Ge3GaC2 (P6_3/mmc)
functional: ML-r²SCAN
Drude plasma energy ħΩ_p: 4.1 eV

non-crystalline Si0.53Al0.25Sr0.22O1.655
functional: ML-r²SCAN
remark: a learned potential made the glass
estimated band gap E_g including band-tail states: 4.4 eV